La2CuIn3 (Pmm2) / ML-r2SCAN meta-GGA / estimated band gap: 0.0 eV
K2PtO2 (Immm) / ML-r2SCAN meta-GGA / estimated band gap: 2.0 eV
Ta3N2 (P321) / ML-r2SCAN meta-GGA / estimated band gap: 0.0 eV
Y9TiAl2Ru3O23 (Imm2) / ML-r2SCAN meta-GGA / estimated band gap: 0.3 eV
FeHf7Pb8O32 (I-42m) / ML-r2SCAN meta-GGA / estimated band gap: 0.4 eV
CaMo6S8 (R-3) / ML-r2SCAN+rVV10 / estimated band gap: 0.0 eV
LiAu3 (I4/mmm) / ML-r2SCAN meta-GGA / estimated band gap: 0.0 eV
RbSr2NCl2 (P-3m1) / ML-r2SCAN+rVV10 / estimated band gap: 1.9 eV